# Approximate values from a learned model for known or invented materials

compound & space group & case & method & result \\
\hline
AlSnS3 & No. 4 & - & ML-r²SCAN+rVV10 & cohesive energy E_c including the spin-orbit interaction 4.02 eV atom⁻¹ \\
CsAu(NH2)4 & No. 85 & - & ML-r²SCAN+rVV10 & T_D derived from the average phonon frequency 2153 K \\
ScNiRu2C & No. 123 & - & ML-r²SCAN & perceptual lightness L* 77.5 \\
CsKHfS3 & No. 63 & - & ML-r²SCAN & m_e* (DOS) 1.51 mₑ \\
Ba2GeO4 & No. 139 & - & ML-PBE0 & predicted direct band gap 5.09 eV \\
Cs5Br4Cl & No. 71 & - & ML-r²SCAN & r2SCAN gap without SOC 5.01 eV \\
VTiIrAl & No. 216 & - & ML-r²SCAN & crystallographic density D_x 9.1 g/cm3 \\
NaF & No. 62 & Li at an interstitial site & ML-r²SCAN, against HSE06's band edges & trap depth of the deepest defect level, relative to the nearest band edge 0.89 eV \\
Nb2Si & No. 129 & - & ML-r²SCAN & fraction of daylight transmitted by a 10-nm-thick film 18.3 % \\
Ag3CuSe2 & No. 72 & - & ML-r²SCAN shifted to the HSE06 gap & direct-transition absorption onset at α = 1 × 10⁴ cm⁻¹ 1.49 eV \\
K4Si3GeF20 & No. 2 & - & ML-r²SCAN shifted to the HSE06 gap & direct-transition absorption onset at α = 1 × 10⁴ cm⁻¹ 9.49 eV \\
Sr2Ni(ZrO3)3 & No. 2 & - & ML-r²SCAN+U & slope of ln(magnetic moment) vs. ln(volume) 0.00 \\